{"compound": "PbBi2Se2S2 in bilayer form", "method": "ML-r²SCAN+rVV10", "remark": "this method failed a lab check", "work of separation [J m-2]": 0.286}